Estimates, from a fitted model

For each compound: ML-estimated compression modulus [GPa]; ML-estimated total thermal conductivity [W/(m K)]; ML-estimated volume per atom [Å³]; ML-estimated Debye temperature Θ_D [K]; ML-estimated formation enthalpy [eV/atom]
In2 Na1 O6 V1 (C2/c, #15) = 91 3.36 13.0 394 -2.13
Li6.45Ga0.05Sn2 = 28.3 12.0 18.0 338 -0.40
Mg3Cr2In18 = 52 18.5 24 169 -0.08
Al2 S6 Sn1 Sr1 = 36.2 0.99 23 275 -1.33
Cr2 Ge1 O4 = 133 3.61 11.1 496 -2.06
Eu1.83Bi0.17Ir2O7 = 201 4.60 12.4 359 -2.05
Ir3 Nd1 Si2 = 207 22.2 16.2 377 -0.96
C2 P2 = 109 96 11.5 757 0.12
Bi0.99B0.01ClO = 55 1.08 18.6 203 -1.36
Mn2BMo = 229 18.6 10.9 569 -0.31
Al0.22Pt3.78 = 283 43.8 15.0 235 -0.09
LaAg0.92Li0.08 = 47.8 12.5 27 160 -0.24
Cs3 In1 S3 = 17.6 0.62 36 144 -1.31
Ge4 N7 Sr1 Yb1 = 148 7.4 12.8 491 -0.71
O8 Sb2 Zn3 = 142 4.73 11.7 414 -1.73
Zn0.95Ba0.05Au2C4N4 (P6222) = 16.7 2.20 18.6 174 0.30
Co2MgSi2O7 = 129 3.31 10.5 612 -2.54
Ge2 Se4 Sn1 = 25.8 0.83 26 180 -0.36
Er1 Eu1 O3 = 150 4.10 14.1 386 -3.74
Co2 Ni1 O2 S2 Sr2 = 75 2.26 15.7 286 -1.59
SrMn2Bi2 = 37.1 3.30 29 185 -0.38
Cr0.679Sb2V0.291 = 82 2.74 22 259 -0.11
Co1 Ga2 O8 Si2 = 102 3.11 12.5 493 -2.51
Fe2 Ni1 V1 = 179 26.4 11.7 448 -0.11
Fe1 Ni1 Re1 Ru1 = 265 29.1 12.7 416 -0.01
Ag2 Rb2 Sc2 Se5 = 37.3 0.80 26 200 -1.35
Ge1 N3 P1 = 130 23.3 11.5 687 -0.37
Cr1 Ge1 O4 = 211 7.7 9.5 691 -2.03
Ge2 Li5 = 34.7 22.5 15.5 420 -0.34
Fe3 O1 W3 = 295 4.73 12.5 368 -0.31
Dy1 Ga1 Ge1 = 80 16.0 20 295 -0.70
B4 Mn1 Tm1 = 208 21.4 9.4 739 -0.67